Estimates, from a fitted model

compound | ML-estimated room-temperature thermal conductivity [W/(m K)]
Fe2SnZn is 10.8
Ba0.54Sr0.46F2 is 3.52
CdSiAg2S4 is 0.56
Ba0.9Sr0.1AgP is 2.14
PPtSb is 14.8
MnAsS3 is 2.80
Ag2SnBaO4 is 1.63
CuCr0.3Sn1.7S4 is 1.14
ZnSnSb1.7As0.3 is 1.99
In5LiS8 is 2.39
Zr0.35Ti0.65CoSb is 13.6
Ga2CdGeSe6 is 1.10
Cd3Na2Cs6Ge9S25 is 0.64
SrBiPbO3F is 1.13
V2Ba3Se9 is 0.58
TaS5 is 6.1
Ho3As is 1.37
cubic Ti0.05Gd0.95N (Fm-3m) is 5.3
LiY0.2Lu0.8F4 is 3.81
Cs2SnBr2.33Cl3.67 is 0.61
Sr3Ba8As14 is 0.79
Pb0.92Sn0.08S (Pnma) is 0.93
monoclinic FeCd4B3O10 (Cm) is 2.90
Rb3InP2 is 1.09